Estimated by a model fitted to DFT

{"formula": "C", "sg": "Fd-3m", "case": "nearest-neighbour configuration of substitutional Mg on the C site and In occupying one C site", "xc": "estimated HSE06", "remark": "shallow levels aren't counted", "ε(0/-1) referenced to the valence band edge [eV]": 2.18}